These calculated values have been blurred a little, so none is exact

α-quartz SiO2, substitutional F on the O sublattice beside a F atom occupying an O site | approximate HSE06 | (0/-2) level measured from the valence band maximum 7.31 eV
wurtzite GaN, nearest-neighbour pair of Li at a site normally held by Ga and a single S atom replacing N | approximate HSE06 | +1/0 thermodynamic level (from VBM) 0.27 eV